Output of a DFT surrogate for materials that may not exist (not calculations).

| Compound | Symmetry | System | Theory | Remark | Result |
|---|---|---|---|---|---|
| P-4m2 InGaSb2(001) [zincblende (100)] on P63/mmc InSe(0001) | - | - | ML-r²SCAN+rVV10 with HSE06 band edges | - | barrier height for holes going from InGaSb2 to InSe 1.55 eV |
| Y5Mg4Ag | No. 88 | - | ML-DFT (r2SCAN) | - | ħω_p 2.61 eV |
| Pd2PoTe | No. 187 | - | ML-DFT (r2SCAN) | - | estimated Eg 0.00 eV |
| Ca3MgAs2O9 | P63/mmc | - | ML-r²SCANh | - | total (electronic + ionic) dielectric constant 17.3 |
| SrNdGaO4 | No. 63 | - | ML-DFT (r2SCAN) | - | total (electronic + ionic) dielectric constant 25.8 |
| ScMoO4 | No. 65 | T = 300 K | ML-r²SCAN+U | - | lattice contribution to thermal conductivity in the isotopically pure limit 15.3 W/(m·K) |
| ZrS | P-6m2 | (21-31) surface | an ML model of the study of adsorption in HSE06 (starting from r²SCAN's structures) | - | ΔE_C* (HSE06) 1.55 eV |
| copper zinc silicon sulfide | No. 121 | Ga-for-Si substitution | ML-r²SCAN with HSE06 band edges | further charges may be stable | trap level Et − Ev (+1/0) 0.01 eV |
| Mg(AlF4)F | No. 15 | - | ML-DFT (r2SCAN) | - | electron band mass 0.55 m₀ |
| Li2TlTbSe4 | No. 82 | - | ML-hybrid DFT (HSE06) | 4f levels left out | estimated Eg 2.12 eV |
| C10H8N2O4Zn | No. 2 | - | ML-r²SCAN+rVV10 | - | bulk modulus 23.0 GPa |
| Ge-Se-Ga glass (39 at.% Se and 18 at.% Ga, balance Ge) | - | - | an ML model of a learned potential | - | density 4.77 g/cm3 |
| YRh on AlGaN2(0001) | - | - | ML-r²SCAN with HSE06 band edges | this method failed a lab check | φBn 1.29 eV |
| BaGa2As2 | P21/c | Ba vacancy | ML-r²SCAN+rVV10 with HSE06 band edges | further charges may be stable | acceptor ionization energy (0/−1) 0.03 eV |
| Y3SmNb12O36 | No. 1 | - | ML-hybrid DFT (HSE06) | 4f levels left out | estimated Eg 4.07 eV |
| CsAg3S2 | No. 164 | temperature: 300 | ML-DFT (r2SCAN) | - | isotopically pure average lattice thermal conductivity at room temperature (r2SCAN, BTE) 0.63 W/(m·K) |
| Co2FeSi(110) on a BPO4(100) substrate | - | - | ML-r²SCAN+rVV10 | this method failed a lab check | ideal work of separation 0.33 J/m2 |
| HfZrO4 | Cmmm | W on Zr's site | ML-r²SCAN with HSE06 band edges | further charges may be stable | acceptor ionization energy (0/−1) 4.41 eV |
| Nb4Ge4As5 | P3m1 | - | ML-PBEsol + spin-orbit coupling | - | room-temperature resistivity 73 μΩ-cm |
| indium silicon tungsten oxide glass (In0.45Si0.29W0.26O2.035) | - | - | ML-r²SCAN with HSE06's shift | a learned potential made the glass; this method failed a lab check | estimated Tauc-plot optical bandgap 4.17 eV |
| S-Ge-Bi glass (42 at.% Ge and 6 at.% Bi, balance S) | - | - | ML-r²SCAN with HSE06's shift | a learned potential made the glass; this method failed a lab check | estimated Tauc-plot optical bandgap 1.11 eV |
| β-Al0.75Ga1.25O3/β-Al1.25In0.25Ga0.5O3 heterojunction (substrate: β-Al0.5Ga1.5O3(010)) | - | - | an ML model of a dielectric-dependent hybrid + spin-orbit coupling | this method failed a lab check | barrier height for electrons going from β-Al0.75Ga1.25O3 to β-Al1.25In0.25Ga0.5O3 -0.07 eV |
| W3Y on amorphous ZrO2 with 4.5 O/nm² between them | - | - | ML-DFT (r2SCAN) | a learned potential made the glass; this method failed a lab check | Φm,eff 3.58 eV |
| ScIr2/AlP(001) Schottky contact | - | - | ML-r²SCAN with HSE06 band edges | this method failed a lab check | φBn 0.48 eV |
| weberite Na2NiInF7 | - | - | ML-r²SCAN+U | - | mh* 8.5 m₀ |
| Na5Li5Zr6N16 | No. 85 | - | ML-r²SCAN, quasi-harmonic to first order | - | r2SCAN-calculated average linear thermal expansivity at room temperature 14.8 ppm/K |
| WMo2NiB3 | Cmcm | - | ML-DFT (r2SCAN) | - | ħω_p 3.79 eV |
| ZnSe0.6875Te0.3125/In0.9375Ga0.0625P heterojunction (substrate: MgSe(110)) | - | - | ML-HSE06 + spin-orbit coupling | this method failed a lab check | barrier height for holes going from ZnSe0.6875Te0.3125 to In0.9375Ga0.0625P -0.03 eV |
| CaSnAs2 | No. 122 | (101) facet, from the bulk band edges | ML-r²SCAN+rVV10 | - | IP 3.93 eV |
| SmSI(0001) on a trigonal Pr2O3(01-11) substrate, lattice match 3 | - | - | ML-r²SCAN+rVV10 | this method failed a lab check | ideal work of separation 0.29 J/m2 |
| I4/mmm KrF2(101) on F-43m TaRuSb(110) | - | - | ML-r²SCAN+rVV10 | this method failed a lab check | ideal work of separation 4.62 J/m2 |
| a-SiO2/a-HfO2 (oxide layer: 50% Po + 50% Li, 3.6×10¹⁴ cations/cm²) | - | - | ML-DFT (r2SCAN) | a learned potential made the glass; this method failed a lab check; the HfO2 is largely crystalline | threshold voltage shift -1.030 V |